Machine-learning estimates, not calculations

Nb2C (100)/TiSe2 (0001) interface / surrogate r²SCAN+rVV10 / work of separation 2.19 J m⁻²
HfMo2 (100)/NbSi2 (10-11) interface / surrogate r²SCAN+rVV10 / work of separation 5.18 J m⁻²
Cu2HgSiTe4 (001)/AgInS2 (101) interface / surrogate r²SCAN+rVV10 / work of separation 0.49 J m⁻²
Co2Si (100)/SnO2 (100) interface / surrogate r²SCAN+rVV10 (remark: this method failed a lab check: work of separation) / work of separation 2 J m⁻²
CoB (001)/TaN (10-11) (P-6m2) interface / surrogate r²SCAN+rVV10 / work of separation 4.62 J m⁻²
C2/c Pd5B2(201) on I4/mmm ZrH2(101) / surrogate r²SCAN+rVV10 / work of separation 2.71 J m⁻²
GeS (100)/tetragonal HfO2 (001) interface / surrogate r²SCAN+rVV10 / work of separation 0.36 J m⁻²
Pm-3m AuZn(100) on Imm2 Cu2SnTe3(010) / surrogate r²SCAN+rVV10 / work of separation 1.08 J m⁻²
Immm V3B4(001) on I4/mmm TiAl3(001) / surrogate r²SCAN+rVV10 / work of separation 4.21 J m⁻²
ZrSi (001)/PrCd (100) interface / surrogate r²SCAN+rVV10 / work of separation 2.18 J m⁻²
Fd-3m Ge(111) on R-3m KNdTe2(0001) / surrogate r²SCAN+rVV10 / work of separation 0.37 J m⁻²
Ia-3 Tm2O3(110) on I-43d Bi4Si3O12(110) / surrogate r²SCAN+rVV10 / work of separation 1.4 J m⁻²
Au (110)/MnIr (101) interface / surrogate r²SCAN+rVV10 / work of separation 2.96 J m⁻²
VN (100)/Na2Te (110) interface / surrogate r²SCAN+rVV10 (remark: this method failed a lab check: work of separation) / work of separation 0.45 J m⁻²
NiTe2 (0001)/TmTl (111) interface / surrogate r²SCAN+rVV10 / work of separation 1.86 J m⁻²
I4/mcm Ir3Si(001) on P-3m1 CaMg2As2(0001) / surrogate r²SCAN+rVV10 (remark: this method failed a lab check: work of separation) / work of separation 2.17 J m⁻²
NiSb (0001)/CuBr (110) interface / surrogate r²SCAN+rVV10 (remark: this method failed a lab check: work of separation) / work of separation 1.4 J m⁻²
R-3m PtCoO2(01-12) on P212121 Ag2SiO3(010) / surrogate r²SCAN+rVV10 (remark: this method failed a lab check: work of separation) / work of separation 1.18 J m⁻²
TeO3 (0001)/ZnTiO3 (0001) interface / surrogate r²SCAN+rVV10 / work of separation 2.27 J m⁻²
YB2 (10-11)/SrHg (111) interface / surrogate r²SCAN+rVV10 / work of separation 1.69 J m⁻²
P-3m1 BaMg2Sb2(10-11) on Fm-3m KBr(100) / surrogate r²SCAN+rVV10 / work of separation 0.42 J m⁻²
Dy (0001)/TaIr3 (111) interface / surrogate r²SCAN+rVV10 / work of separation 4.25 J m⁻²
BaMoO3 (111)/YPd3 (111) interface / surrogate r²SCAN+rVV10 / work of separation 3.29 J m⁻²
Pnnm Bi2O2S(110) on P63mc ZnS(10-10) / surrogate r²SCAN+rVV10 / work of separation 0.66 J m⁻²